Estimates, from a fitted model

# ML-estimated Debye temperature [kelvin]
LaSb2Ir2 = 230
Y0.9Lu0.1IrSi2 = 350
InRhO3 = 430
GeP3Ru2 = 480
Ce2Mn3Ag0.72Cu8.28P7 = 320
Ti2Co2GaSb = 370
Al5GaSc (space group P4/mmm) = 470
ZrSiAs2 (space group R-3m, No. 166) = 360
Si1.04Ge0.96Pt = 300
AlSnB = 400
Nd2Ir2Se7 = 240
Gd7Nb3 = 190
HfVSc = 240
CsNi2S2 = 200
Au0.27Pd0.73Te2 = 200
BaP = 220
NbNi2In = 230
Sn0.96P0.04 = 190
Re7W3 = 360
K2Ti2Sb2OF2 = 230
RhBr3 = 160
Co0.6Fe0.4F3 = 350
Sr2Fe3P2O2 = 370
YSn2.4Pt0.6 (space group Pm-3m, No. 221) = 230
Er0.75Ca0.25Cd2Ni4 = 300
LiSn2.82Ga0.18 = 200
MgZn4Lu = 310
YAg2Bi2S2O4 = 240
CsP2Co2 = 300
La0.9Nd0.1Cu0.4Te2 = 210
Hg2Os2S0.5O6.5 = 230
Nb3Zn = 280